Estimated by a model fitted to DFT

wurtzite GaN (P63mc), O on N's site next to interstitial vanadium (V, which isn't a vacancy) by ML-predicted HSE → pair binding energy (positive = bound) for (O_N–vanadium_i)^2+ formed from O_N^+ + vanadium_i^+ -0.42 eV